All results below come from a machine-learned surrogate that estimates what the named method would give; none is a calculation or measurement. Some random noise has been added.

The ML-r2SCAN+rVV10 prediction for the relaxed work of separation (cost per unit area of detaching the film, with the impurity on the more favourable face) of Ta(110)/Nb2O5(111) with an amount of chlorine equivalent to 1/2 ML between film and substrate (remark: this method failed a lab check: a work of adhesion's change between two substrates) is 0.5 J/m^2.
ML-r2SCAN meta-GGA | the Sn(100)/LiTaO3(10-10) stack with an amount of hydrogen equivalent to 0.38 ML between the layers (remark: not checked against measurements) | relaxed work of adhesion | 0.1 J/m^2
System: the Ag(001)/HfGeO4(001) boundary decorated with 9.4 atoms of fluorine per square nanometre (remark: not checked against measurements); functional: ML-r2SCAN meta-GGA; work of separation after relaxation: about 0.59 J/m^2.
When a film of La(111) on Ti2N(101) with 1.22 ML of boron at the interface (remark: not checked against measurements) is treated with ML-r2SCAN meta-GGA, the relaxed separation energy per unit area is about 2.84 J/m^2.
Result for a layer of In(101) on a substrate of ZrC(001) with carbon at 13.6 atoms per nm² sandwiched between them (remark: this method has passed no lab check, and failed one on pairs that react), ML-r2SCAN+rVV10 level, work of separation: 0.9 J/m^2.
The ML-r2SCAN meta-GGA result for the relaxed work of separation (impurity left on the energetically preferred surface) of a film of Co(0001) on Ti-terminated PbTiO3(100) with nitrogen at an areal density of 12.2 nm^-2 at the interface (remark: not checked against measurements) is 0.6 J/m^2.
The ML-r2SCAN+rVV10 functional places the relaxed work of adhesion for Y2SiO5(001) covered first with hydrogen at 8.3 atoms per nm² and then with Co(0001) (remark: this method failed a lab check: a work of adhesion's change between two substrates) at about 0.7 J/m^2.
The ML-r2SCAN+rVV10 data give the relaxed separation work (lower of the values for leaving the impurity on the film or on the substrate) for the Sb(0001)/Sr-terminated SrMoO3(001) boundary decorated with a sheet density of 8.0e14 hydrogen atoms per cm² (remark: this method has passed no lab check, and failed one on pairs that react) as 0.43 J/m^2.
Based on ML-r2SCAN+rVV10, the relaxed work of separation for a layer of Rh(111) on a substrate of IrO2(101) with 3.1 silicon atoms per square nanometre sandwiched between them (remark: this method has passed no lab check, and failed one on pairs that react) is estimated at 2.4 J/m^2.
For Cd(0001)/baddeleyite-type ZrO2(111) with boron at an areal density of 4.7 nm^-2 between film and substrate (remark: this method failed a lab check: a work of adhesion's change between two substrates), the relaxed film-substrate work of separation at the ML-r2SCAN+rVV10 level of theory is about 0.6 J/m^2.
For the interface between Ni(001) and YF3(111) containing 8.4 atoms of hydrogen per square nanometre (remark: not checked against measurements), the ML-r2SCAN meta-GGA relaxed work of adhesion is 0.59 J/m^2.
According to ML-r2SCAN meta-GGA, the work of separation (relaxed, with the impurity staying on whichever surface gives the lower energy) for the Ag(111)/YF3(001) interface with oxygen at 13.8 atoms per nm² (remark: not checked against measurements) equals about 0.48 J/m^2.
In the ML-r2SCAN meta-GGA description of the Al(001)/C54-type TiSi2(111) junction incorporating boron at an areal density of 3.7 nm^-2 (remark: not checked against measurements), the relaxed work of separation is 1.9 J/m^2.
